formula, symmetry, case, functional, remark, result
Ba₅Th₁₅Ni₆Bi₃P₃, I4/mmm, -, ML-r²SCAN+rVV10, -, estimated band gap 0.0 eV
(SiO₂)₀.₆₉₃(Al₂O₃)₀.₁₆₃(Y₂O₃)₀.₁₁₁(P₂O₅)₀.₀₃₃ glass, -, -, ML-r²SCAN with HSE06's shift, a learned potential made the glass; this method failed a lab check, estimated Tauc gap 6.6 eV
Eu₂B₂O₅, P2₁/c, "migration of the B vacancy, ion charge: 3, path: the easiest", ML-HSE06 on a learned potential's paths, -, migration barrier 1.7 eV
"largely disordered Os₃Ca/a-Al₂O₃ stack, with 7 O/nm² at the interface", -, -, ML-DFT (r2SCAN), a learned potential made the glass, unrelaxed work of separation 2.4 J/m²